Surrogate-model predictions for possibly hypothetical materials:

At the ML-HSE level, the gallium gold scandium oxide GaAu₂ScO₆ [C2/c, no. 15] shows a predicted band gap of 2.9 eV.

At the ML-HSE06 on a learned potential's paths level, Caᵢ migration in AsBCaO₄ [Pnma, no. 62] (ion charge: 2, path: the easiest) shows a migration barrier of 0.6 eV.